- Co$_7$SrAs$_8$P$_7$ [P2$_1$, #4], point defect V$_\text{P}^{×}$, P-rich: ML-r²SCAN+rVV10 E$_{form}$ 2.3 eV
- Ni$_3$Ca$_4$N$_5$ [C2/m, #12]: ML-r2SCAN shear modulus of elasticity 50 GPa
- amorphous Sn41In18Te41: ML-r²SCAN+rVV10 (remark: a learned potential made the glass) E-modulus 30 GPa
- CaS$_2$O$_7$ [P$\bar{1}$, #2]: ML-r2SCAN electronic dielectric constant 2.1
- CsAu2As [Cmcm]: ML-r²SCAN+rVV10 electron effective mass m* 0.3 m0
- NiSb(10$\bar{1}$0) on top of Ba$_3$V$_2$O$_8$(0001): ML-r²SCAN+rVV10 with HSE06 band edges (remark: this method failed a lab check) Schottky barrier Φ$_n$ 3.8 eV
- La$_4$Ni$_7$As$_8$Rh [C2, #5]: ML-r2SCAN ρ(300 K) 73 micro-ohm cm
- CuLiK$_4$OF$_5$ [P2$_1$/c, #14]: ML-HSE06 predicted E$_g$ 3.8 eV